Neural-network predictions for possibly hypothetical materials (not calculations)

| Compound | Method | Remark | CBO (barrier for electrons) [eV] |
|---|---|---|---|
| amorphous Si0.8Zn0.2O1.8 on SiGe3 | ML-r2SCAN with hybrid band edges | a learned potential made the glass; this method failed a lab check | 2.95 |